Ca6Ag5Au in Cmmm, (130) surface by ML-RPBE -> E$_{ads}$(C) from RPBE 3.33 eV